Rough figures, taken from calculations and perturbed at random.

Property: ΔEv (MgPSe3 relative to GeH); system: a bilayer with GeH on top of MgPSe3 (remark: this method failed a lab check: barrier for holes); approximate r²SCAN+rVV10 with HSE06 band edges value: about -1.87 eV.
The predicted trap level Et − Ev (4-/2-) for Si on Hf's site next to interstitial O in HfZrO4 (Pc, an ordered alloy) (remark: some electrons of Si_Hf–O_i(-4) may be the host's own; Si_Hf–O_i(-4) may not be converged), using approximate PBE0, is about 5.49 eV.
The approximate r2SCAN prediction for the trap level Et − Ev (-/0) of an indium–nitrogen defect pair (In_Si–N_Si) in Si-I (remark: at or just beyond a band edge in HSE06) is 1.15 eV.
For H as an interstitial at the interface of Ge on Si(110) (1.59×10¹⁴ per cm²), approximate r2SCAN gives the E(interstitial at interface) − E(main interface site) as about -0.04 eV.
Approximate HSE06 energy barrier for three-dimensional migration for Ga_i diffusion in 3C-SiC (triply positive): about 3.1 eV.
This section concerns interstitial F next to interstitial F in CaF2 (Fm-3m), whose trap level Et − Ev (2-/-) in approximate PBE0 is 2.8 eV.
Based on approximate HSE06 + spin-orbit coupling, the segregation energy E_seg from the bulk for the a-Ti0.50(Si,Ge)0.50/Si0.5Ge0.5 interface with C replacing Ge at site 1 of the amorphous film (3 Ti and 3 Ge neighbours, sample 2) is estimated at -0.10 eV.
Checked the approximate r2SCAN lowest energy found relative to the nearest-neighbour configuration for defects 4.22 Å apart in charge state -2 for a carbon–silicon defect pair (C_O–Si_Hf) in o-HfO2 (Pca21) and got about 0.9 eV.
Q: What is the approximate HSE06 trap depth Ec − Et (2+/3+) for a nitrogen–nitrogen defect pair (N_O–N_O) in rutile SnO2 (P42/mnm)? A: 1.1 eV.
Based on approximate r2SCAN, the trap level Et − Ev (2-/-) for a beryllium–silicon defect pair (Be_C–Si_C) in C (Fd-3m) is estimated at 4.14 eV.
As for an a-Ti0.6Al0.4O1.8/GaN gate stack (remark: a learned potential made the glass), the valence band discontinuity (barrier for holes) with approximate r²SCAN with hybrid band edges comes out at about 0.97 eV.
